Estimated by a model fitted to DFT

We ran ML-predicted hybrid DFT (HSE06) on a complex of magnesium at the silicon position and oxygen at the silicon position in 4H-silicon carbide (remark: shallow levels aren't counted) and found that its (0/-) defect level above the top of the valence band is 1.56 eV.